Surrogate-model predictions for known or invented materials (not simulated directly).

Formula	Functional	Minimum interfacial distance [Å]
Imma Zn2SnO4(010) [spinel (110)] on P63/mmc AlTi4N3(0001)	ML-r2SCAN+rVV10	1.96
Ti$_{5}$Si$_{4}$(001) on top of CaMoO$_{4}$(001)	ML-r2SCAN+rVV10	1.85
RbLaO$_{2}$(0001) on top of CdCl$_{2}$(0001)	ML-r2SCAN+rVV10	3.45
MgO(100) on top of SnO$_{2}$(100)	ML-r2SCAN+rVV10	2.02
F-43m ScPtSb(100) on P63/mmc Ti(10-10)	ML-r2SCAN+rVV10	2.57
ScTaO$_{4}$(110) on top of ZnGeAs$_{2}$(100)	ML-r2SCAN+rVV10	1.90
tetragonal ZrO$_{2}$(100) on top of InP(100)	ML-r2SCAN+rVV10	2.09
GaP(110) on top of FeSe$_{2}$(001)	ML-r2SCAN+rVV10	2.29
Bi$_{2}$SiO$_{5}$(100) on top of Mo$_{3}$Si(110)	ML-r2SCAN+rVV10	1.96
Fm-3m Al(110) on Pmn21 Ag3PSe4(010), fit 2	ML-r2SCAN+rVV10	2.40
Pn-3m SiC2N4(111) on R-3 SbI3(10-11)	ML-r2SCAN+rVV10	2.14
c-BN(110) on top of MgTe(11$\bar{2}$0)	ML-r2SCAN+rVV10	2.27
tetragonal BaTiO$_{3}$(100) on top of Bi$_{2}$Se$_{3}$(0001)	ML-r2SCAN+rVV10	2.98
Ba$_{4}$Sb$_{2}$O(001) on top of MgAl$_{2}$O$_{4}$(110)	ML-r2SCAN+rVV10	2.48
BaSnO$_{3}$(100) on top of Sb(01$\bar{1}$5), coincidence cell 4	ML-r2SCAN+rVV10	2.23
LaFeO$_{3}$(110) on top of WSi$_{2}$(001)	ML-r2SCAN+rVV10	1.63
C2/m Ni3Sn4(20-1) on Fm-3m TiC(100)	ML-r2SCAN+rVV10	1.91
F-43m AlSb(110) on R-3c Ga2O3(10-11), fit 3	ML-r2SCAN+rVV10	1.76
ZnGa$_{2}$O$_{4}$(100) on top of MgV$_{2}$O$_{6}$(001)	ML-r2SCAN+rVV10	1.85
GeS(001) on top of orthorhombic BaTiO$_{3}$(100)	ML-r2SCAN+rVV10	1.96
BaAg$_{2}$(112) on top of YRh$_{2}$(100)	ML-r2SCAN+rVV10	2.68
PdCoO$_{2}$(01$\bar{1}$5) on top of CaHBr(001)	ML-r2SCAN+rVV10	2.56
CdF$_{2}$(110) on top of BaO(100)	ML-r2SCAN+rVV10	2.24
RbGeI$_{3}$(110) on top of Mg(0001)	ML-r2SCAN+rVV10	2.73